Surrogate-model predictions

surrogate HSE06 predicts that interstitial C next to interstitial Co in Si2N2O (Cmc21) has an energy lowering upon pairing, C_i(-2) + Co_i(-1) → C_i–Co_i(-3) of 0.14 eV.
ML-HSE06 gives a nearest-neighbor pair of a Fe_Y substitution and an Al atom occupying an Y site in cubic Y2O3 (Ia-3) a binding energy with the Fermi level at the conduction band's bottom of 0.11 eV.
estimated HSE06 gives the S_C–V_C complex in charge state +1 in diamond a hopping barrier for long-range diffusion of 8.08 eV.
ML-estimated HSE06 predicts that Al replacing Si next to vanadium at an interstitial site in alpha-quartz SiO$_2$ (P3$_2$21) has a binding energy E$_b$ (positive means attraction) for neutral defects of 5.62 eV.
estimated HSE06 gives the As_N-C_i complex in wurtzite AlN (remark: shallow levels aren't counted) a (0/-1) level measured from the valence band maximum of 3.82 eV.
ML-predicted HSE06 predicts that a nearest-neighbor pair of interstitial iron and a Cl_i interstitial in cubic Sc2O3 (Ia-3) has a binding energy of the +2 complex of 0.12 eV.
ML-predicted HSE06 gives substitutional C on the O sublattice paired with a Fe interstitial in monoclinic ZrO2 (P21/c) (remark: shallow levels aren't counted) a transition level above valence band (-1/-2) of 4.4 eV.
estimated HSE06 predicts that B on Si's site next to interstitial Co in ZrSiO4 (I41/amd) has a binding energy associated with B_Si(-1) + Co_i(+1) → B_Si–Co_i(0) of 0.98 eV.